Machine-learned estimates follow: all values approximate what the named method would give, and none is a calculation or measurement. Some random noise has been added.

In this work, the full dissociation energy (cost of separating the cluster into a vacancy and individual dopants, all neutral) for a complex of one vacancy and three Mg and one In on adjoining lattice sites in Ge at the ML-estimated HSE06 level is 4.4 eV.
Method: ML-estimated HSE06; property: pairwise binding energy; structure: a complex of one Na atom in an interstitial position and interstitial Au at nearest-neighbour separation in SiGe, ordered as zinc blende (the real alloy is random) (remark: all defects neutral); value: 1.1 eV.
Result for H at an interstitial site and an extra Zn atom between lattice sites in adjacent positions in the Ge (Fd-3m) lattice, ML-estimated HSE06 level, neutral complex binding energy: 1.3 eV.
If ML-estimated HSE06 is used for SiGe, ordered as zinc blende (the real alloy is random) with the Si vacancy sitting right next to a single Co atom replacing Si (remark: all defects neutral), the resulting pairwise binding energy is about 0.87 eV.
